Task: estimate the ML-r2SCAN meta-GGA result for Ba2GaAgPd [C2/m].
Answer: Drude plasma energy ħΩ_p 2.52 eV